Machine-learning estimates for known or invented materials (not first-principles results)

ML-r2SCAN+rVV10 run on amorphous In44As43Zn10Zr3 oxide (remark: a learned potential made the glass) finished: formation energy = -1.83 eV/atom
ML-r2SCAN+rVV10 run on Hf0.56Al0.36La0.08O1.78 glass (remark: a learned potential made the glass) finished: formation energy = -3.58 eV/atom
ML-r2SCAN+rVV10 run on Hf0.4Nb0.27La0.23Ba0.1O1.92 glass (remark: a learned potential made the glass) finished: formation energy = -3.49 eV/atom
ML-r2SCAN+rVV10 run on amorphous Te77La23 oxide (remark: a learned potential made the glass) finished: formation energy = -1.69 eV/atom
ML-r2SCAN+rVV10 run on Zn0.5Sn0.35Ga0.15O1.425 glass (remark: a learned potential made the glass) finished: formation energy = -1.71 eV/atom
ML-r2SCAN+rVV10 run on H8N4Nb88 glass (2.240 g/cc) (remark: a learned potential made the glass) finished: formation energy = 0.11 eV/atom
ML-r2SCAN+rVV10 run on Ge17S61Te22 glass (remark: a learned potential made the glass) finished: formation energy = -0.08 eV/atom
ML-r2SCAN+rVV10 run on P0.57Mg0.43O1.855 glass (remark: a learned potential made the glass) finished: formation energy = -2.69 eV/atom
ML-r2SCAN+rVV10 run on amorphous Sn74Mg26 oxide (remark: a learned potential made the glass) finished: formation energy = -1.99 eV/atom
ML-r2SCAN+rVV10 run on Al0.45Si0.35B0.12Ti0.08O1.715 glass (remark: a learned potential made the glass) finished: formation energy = -3.02 eV/atom
ML-r2SCAN+rVV10 run on Si0.45Al0.31Ge0.19Zn0.05O1.795 glass (remark: a learned potential made the glass) finished: formation energy = -2.70 eV/atom
ML-r2SCAN meta-GGA run on B67Mo14Ti6W13 glass (remark: a learned potential made the glass) finished: formation energy = -0.16 eV/atom